# Predictions of a model fitted to DFT

With ML-r²SCAN, we obtain for orthorhombic Ru₆AgIr (Pmm2, no. 25) an interband imaginary permittivity ε″ at 0.5 eV of 147.
With ML-r²SCAN, we obtain for triclinic Ir₂Ni₂CuAlSr₂ (P-1, no. 2) an interband imaginary permittivity ε″ at 0.5 eV of 48.
With ML-r²SCAN, we obtain for orthorhombic AuAg₃La₄ (Pmm2, no. 25) an interband imaginary permittivity ε″ at 0.5 eV of 74.
Calculations on CaIn2BiSn (Cmcm) with ML-r²SCAN yield an interband imaginary permittivity ε″ at 0.5 eV of 140.
With ML-r²SCAN, we obtain for Y3NiIr2Si3 (P-62m) an interband imaginary permittivity ε″ at 0.5 eV of 41.
Calculations on hexagonal AlZrHf (P6₃/mmc, no. 194) with ML-r²SCAN yield an interband imaginary permittivity ε″ at 0.5 eV of 27.
With ML-r²SCAN, we obtain for tetragonal Sn₄Pd₁₅Al (P4/mmm, no. 123) an interband imaginary permittivity ε″ at 0.5 eV of 37.
Calculations on rhombohedral Sc₂BaGe₉ (R-3m, no. 166) with ML-r²SCAN yield an interband imaginary permittivity ε″ at 0.5 eV of 69.
Calculations on monoclinic In₃Mn₂MgSr₂ (Cm, no. 8) with ML-r²SCAN yield an interband imaginary permittivity ε″ at 0.5 eV of 47.
Calculations on monoclinic Ag₂Pd₅Si₃ (P2₁/m, no. 11) with ML-r²SCAN yield an interband imaginary permittivity ε″ at 0.5 eV of 72.
With ML-r²SCAN, we obtain for tetragonal Co₃Ru₄Sc (P4/mmm, no. 123) an interband imaginary permittivity ε″ at 0.5 eV of 103.
Calculations on tetragonal Pd₄Ni₉Cu₃Er₂ (I4mm, no. 107) with ML-r²SCAN yield an interband imaginary permittivity ε″ at 0.5 eV of 102.
Calculations on rhombohedral PtPd₂Mg₃ (R-3, no. 148) with ML-r²SCAN yield an interband imaginary permittivity ε″ at 0.5 eV of 77.
With ML-r²SCAN, we obtain for Y10Sn4C3 (I4/mmm) an interband imaginary permittivity ε″ at 0.5 eV of 17.
With ML-r²SCAN, we obtain for tetragonal MnPt₅Nb (P4/mmm, no. 123) an interband imaginary permittivity ε″ at 0.5 eV of 25.
With ML-r²SCAN, we obtain for tetragonal Nb₃As₂ (P4/m, no. 83) an interband imaginary permittivity ε″ at 0.5 eV of 73.